Approximate values from a learned model for known or invented materials (not calculations):

CoAl2O4 in P3m1, trigonal, (01-12)-oriented surface, from the bulk band edges by ML-r2SCAN+U → ionization potential 5.4 eV